Machine-learning estimates, not calculations

compound	functional	remark	result
I4/mcm Ta2B(001) on P63/mmc TaS2(0001)	ML-estimated r²SCAN+rVV10	-	work of separation (WoS) 2.77 J m-2
NiAl(110) bonded to brookite-structured TiO2(001)	ML-estimated r²SCAN+rVV10	this method failed a lab check: a work of adhesion's change between two substrates	interfacial cleavage energy 1.29 J m-2
R-3c Zr3O(0001) on P42/mnm MoO2(100)	ML-estimated r²SCAN+rVV10	-	work of separation (WoS) 4.11 J m-2
cubic Pd3Sn(110)/α-Ti3AlC2(0001)	ML-estimated r²SCAN+rVV10	-	work of separation (WoS) 4.34 J m-2
trigonal PtSe2(0001)/cubic CdTe(110)	ML-estimated r²SCAN+rVV10	this method failed a lab check: work of separation	work of separation (WoS) 0.26 J m-2
hexagonal MoN(10-10)/cubic NiMnSb(100)	ML-estimated r²SCAN+rVV10	-	work of separation (WoS) 3.2 J m-2
tetragonal Y2BiO2(103)/rhombohedral TlSbTe2(0001)	ML-estimated r²SCAN+rVV10	this method failed a lab check: work of separation	work of separation (WoS) 0.38 J m-2
monoclinic ScTaO4(110)/rhombohedral LaAlO3(11-20)	ML-estimated r²SCAN+rVV10	-	work of separation (WoS) 2.24 J m-2